Learned estimates of DFT results for real and hypothetical materials (not simulated directly).

The (011) surface plane of NbSBr3 [P2/c] was studied in ML-r2SCAN+rVV10, where its E_surf equals 0.15 J/m^2.